- NbMn₃O(110) slab [P4/mmm]: ML-GGA-PBEsol work function 4.27 eV
- amorphous Y48Si40Ti8Sc4 oxynitride with 30% N: ML-r²SCAN (remark: a learned potential made the glass) formation energy -2.80 eV/atom
- Sn(100) on LiGaO2(010) (β-NaFeO2 structure): ML-r²SCAN+rVV10 with HSE06 band edges electron barrier 1.43 eV
- TlSbO4 [Imma]: ML-r²SCAN estimated band gap 0.62 eV
- CoPdCu [Pnma]: ML-r²SCAN energy of formation 0.01 eV per atom
- MnOs3Si8 [P4/mmm], (104) surface: ML-r²SCAN adsorption energy of CO by r2SCAN -1.90 eV
- CuBiMo₂O₈ [C2/c]: ML-r²SCAN shear modulus 43.3 GPa
- amorphous Ga₀.₅₈Nb₀.₂₄Sn₀.₁₈O₁.₈₃: ML-r²SCAN+rVV10 (remark: a learned potential made the glass) formation energy -2.20 eV/atom
- P3̄1m lead metaantimonate (112̄0) with a P4/mmm FeNi(101) overlayer: ML-r²SCAN+rVV10 with HSE06 band edges (remark: this method failed a lab check) electron barrier 0.97 eV
- VNi₂/zinc selenide (001) Schottky contact: ML-r²SCAN with HSE06 band edges (remark: this method failed a lab check) electron barrier 1.36 eV
- Zr₃₂Se₉N₂₇ [R3̄m]: ML-r²SCAN estimated band gap 0.00 eV
- Ba in Mo at 900 K: ML-r²SCAN free energy of segregation to grain boundaries -2.49 eV
- iron(100)/single-layer phosphorene: ML-r²SCAN+rVV10 unrelaxed work of separation 4.48 J/m²
- Ca4HfN4 [C2/c], (021) surface: ML-r²SCAN surface energy 1.16 J/m²
- Cs₂Na₄Pu₆Te₃S₉ [P3̄1c]: ML-HSE estimated band gap 1.62 eV
- Fe₃TcGeB(114) slab [I4/mmm]: an ML model of the study of adsorption in HSE06+D4 (starting from r²SCAN's structures) adsorption energy of S by HSE06+D4 -2.28 eV
- TiV₂Te₃ [C2/m]: ML-r²SCAN resistivity at 300 K 183 μΩ cm
- Fm-3m Ca(100) on I-43m Ca4Al6O13(100): ML-r²SCAN+rVV10 with HSE06 band edges (remark: this method failed a lab check) electron barrier 0.30 eV
- Co₇₆Fe₁₅Ta₉ glass: ML-r²SCAN (remark: a learned potential made the glass) density 9.86 g/cm³
- CuSb₂H₂F₁₄ [Pnma]: ML-r²SCAN energy of formation -2.18 eV per atom
- single-layer molybdenum diselenide channel with an a-ZrTe₂ dielectric: ML-r²SCAN with hybrid band edges (remark: a learned potential made the glass; this method failed a lab check) electron barrier 0.94 eV
- Ga₀.₁₂₅Al₀.₈₇₅As/Al₀.₈₇₅In₀.₁₂₅P heterojunction (substrate: GaAs(110)): ML-HSE06 + SOC (remark: this method failed a lab check) electron barrier from the first layer into the second -0.26 eV
- crystalline RuTa electrode on a-HfSiO₄: ML-r²SCAN (remark: a learned potential made the glass) unrelaxed work of separation 2.36 J/m²
- amorphous Al0.7Zr0.3O1.2N0.3 on Si3Ge: ML-r²SCAN with hybrid band edges (remark: a learned potential made the glass; this method failed a lab check) electron barrier 1.41 eV
- Nb₂₈CoCu₃Mo₂Ru₂ [Pmmn]: ML-r²SCAN energy of formation -0.06 eV per atom
- Co₅Ni₂Te₁₂Rh₉ [Pm]: ML-r²SCAN+D4 bulk modulus 98 GPa
- P4/mmm TaRu(110)/P6₃/mmc ruthenium(0001): ML-r²SCAN+rVV10 (remark: this method failed a lab check) work of separation 5.82 J/m²
- Im-3m Na(111) on P-31c Ti6O(10-10), fit 2: ML-r²SCAN+rVV10 (remark: this method failed a lab check) work of separation 1.20 J/m²
- amorphous C₅₂H₃₉W₉ (2.378 g/cm3): ML-r²SCAN+rVV10 (remark: a learned potential made the glass) Young's modulus 290 GPa
- Ag4Ga2O5 [Pnna], (010) surface: ML-r²SCAN adsorption energy of O by r2SCAN 3.23 eV
- ZnSc₂GeN₄ [P2₁]: ML-r²SCANh static permittivity 12.7
- Fm-3m Al(110) on Fm-3m NaBr(100): ML-r²SCAN+rVV10 with HSE06 band edges (remark: this method failed a lab check) electron barrier 1.92 eV